## Ba2La2Mg2In3Ga4Ru2 (No. 164)
ML-DFT (r2SCAN) results
estimated energy gap: 0.00 eV

## R-3m BaNiF6(11-20) deposited on Pnnm OsAs2(101)
ML-r2SCAN+rVV10 results
remark: this method failed a lab check
ideal work of separation: 1.36 J/m²